Estimated by a model fitted to DFT

* rhombohedral PdCoO2 (0001)/tetragonal Hf3Si2 (110): ML-r2SCAN+rVV10 work of separation 5.95 J/m²
* Mg (0001) coating on CuAl2-type Ni2B (112): ML-r2SCAN+rVV10 (remark: this method has passed no lab check, and failed one on pairs that react) work of separation 2.99 J/m²
* Pt (111) coating on molybdenum disilicide-type WSi2 (101): ML-r2SCAN+rVV10 (remark: this method has passed no lab check, and failed one on pairs that react) work of separation 4.47 J/m²
* Sr(111) on Zr-ended SrZrO3(010) (orthorhombic perovskite structure): ML-r2SCAN+rVV10 (remark: this method failed a lab check: a work of adhesion's change between two substrates) work of separation 1.16 J/m²
* cubic Co2MnSi (211)/trigonal Rb2PtC2 (10-10): ML-r2SCAN+rVV10 (remark: this method failed a lab check: work of separation) work of separation 0.55 J/m²
* hcp Os (0001)/hexagonal MgB2 (10-11): ML-r2SCAN+rVV10 work of separation 3.88 J/m²
* P63/mmc Pt2Si3(10-10) on P-3m1 Ag2F(01-11): ML-r2SCAN+rVV10 work of separation 1.86 J/m²
* Pm-3m RuAl(100) on P42/mnm CoGa3(111): ML-r2SCAN+rVV10 work of separation 4.74 J/m²
* cubic PtSn2 (110)/cubic YH2 (111): ML-r2SCAN+rVV10 work of separation 1.49 J/m²
* hexagonal TiB2 (10-12)/cubic FeRh (100): ML-r2SCAN+rVV10 work of separation 5.81 J/m²
* cubic VH2 (110)/SiC (110) (F-43m): ML-r2SCAN+rVV10 (remark: this method failed a lab check: work of separation) work of separation 3.06 J/m²
* tetragonal BaMoO4 (001)/tetragonal PbTiO3 (100): ML-r2SCAN+rVV10 work of separation 1.22 J/m²
* cubic SrZrO3 (110)/cubic Ge (100): ML-r2SCAN+rVV10 work of separation 1.13 J/m²
* Pm-3m ZrRh3(100) on I-42d CuPN2(101): ML-r2SCAN+rVV10 (remark: this method failed a lab check: work of separation) work of separation 3.49 J/m²
* cubic FeRh (110)/tetragonal GeO2 (100): ML-r2SCAN+rVV10 (remark: this method failed a lab check: work of separation) work of separation 2.63 J/m²
* P4/mmm PdHg(110) on Cmc21 K2S3(010): ML-r2SCAN+rVV10 (remark: this method failed a lab check: work of separation) work of separation 0.67 J/m²